Estimated by a model fitted to DFT

Calculations on a Zn atom occupying an In site beside a Be atom occupying an In site in bixbyite In2O3 [Ia-3] with surrogate HSE06 (remark: shallow levels aren't counted) yield a transition level below conduction band (+1/0) of 1.71 eV.

With estimated HSE06, we obtain for the C_Y-Ga_Y complex in cubic Y2O3 [Ia-3] (remark: shallow levels aren't counted) a +2/+1 thermodynamic level below the CBM of 4.8 eV.

Calculations on interstitial Mn as a nearest neighbour of the Hf vacancy in HfO2 [Pca21] with surrogate HSE06 (remark: shallow levels aren't counted) yield a E_C − ε(0/-1) of 3.98 eV.

With estimated HSE06, we obtain for a complex of an extra Li atom between lattice sites and the Cl interstitial at nearest-neighbour separation in diamond cubic Si [Fd-3m] (remark: shallow levels aren't counted) a CBM-referenced depth of ε(+2/+1) of 0.47 eV.

With ML-HSE06, we obtain for the Ru_Si substitutional defect directly beside a single Sc atom replacing Si in 4H-SiC [P63mc] (remark: shallow levels aren't counted) a E_C − ε(-1/-2) of 0.45 eV.

With estimated HSE06, we obtain for a nearest-neighbor pair of a C interstitial and Nb in place of one Ga atom in zinc-blende GaAs (remark: shallow levels aren't counted) a CBM-referenced depth of ε(+1/0) of 0.74 eV.

With ML-predicted HSE06, we obtain for the N_S substitutional defect in the first coordination shell of Li substituting for Mo in 2H-MoS2 [P63/mmc] (remark: shallow levels aren't counted) a CBM-referenced depth of ε(-1/-2) of 0.68 eV.